Estimates from a network trained on simulations for real and hypothetical materials (not calculations).

BaGeMo$_{2}$As$_{2}$O$_{13}$ [P2$_{1}$, No. 4] by ML-DFT-r2SCAN -> predicted gap slope with log volume -0.12 eV
C$_{6}$H$_{16}$Br$_{4}$Mn$_{2}$N$_{2}$ [P2$_{1}$/c, No. 14] by ML-r2SCAN+rVV10 -> predicted gap slope with log volume 0.55 eV
BaBeMo2O8 [P-3m1] by ML-DFT-r2SCAN -> predicted gap slope with log volume -0.09 eV
Bi4CaO9 [P2/c] by ML-DFT-r2SCAN -> predicted gap slope with log volume -1.49 eV
C$_{10}$H$_{10}$N$_{4}$ [P-1, No. 2] by ML-r2SCAN+rVV10 -> predicted gap slope with log volume 1.32 eV
C$_{3}$H$_{6}$AsI$_{2}$NS$_{2}$ [C2/c, No. 15] by ML-r2SCAN+rVV10 -> predicted gap slope with log volume 0.92 eV
LaTiSbO6 [P-31c] by ML-DFT-r2SCAN -> predicted gap slope with log volume -2.17 eV
InLiSiF$_{6}$ [P312, No. 149] by ML-DFT-r2SCAN -> predicted gap slope with log volume 3.88 eV
Mn$_{2}$TlKSi$_{4}$O$_{12}$ [C2/m, No. 12] by ML-r2SCAN+U -> predicted gap slope with log volume 1.10 eV
titanium cobalt oxide Ti$_{19}$Co$_{2}$O$_{32}$ [P1, No. 1] by ML-r2SCAN+U -> predicted gap slope with log volume 2.61 eV
Zn$_{4}$BeSi$_{2}$O$_{10}$ [P2$_{1}$, No. 4] by ML-DFT-r2SCAN -> predicted gap slope with log volume -2.84 eV
Zr$_{2}$SiSnGe$_{2}$O$_{12}$ [P-4m2, No. 115] by ML-DFT-r2SCAN -> predicted gap slope with log volume -9.38 eV
tin selenide SnSe [P2$_{1}$2$_{1}$2$_{1}$, No. 19] by ML-DFT-r2SCAN -> predicted gap slope with log volume 2.28 eV
Cd$_{2}$Li$_{2}$Si$_{4}$O$_{11}$ [P-1, No. 2] by ML-DFT-r2SCAN -> predicted gap slope with log volume -2.51 eV
EuHP$_{4}$O$_{12}$ [P-1, No. 2] by ML-DFT-r2SCAN -> predicted gap slope with log volume -1.34 eV
MoNb(PO4)2 [Immm] by ML-DFT-r2SCAN -> predicted gap slope with log volume 0.23 eV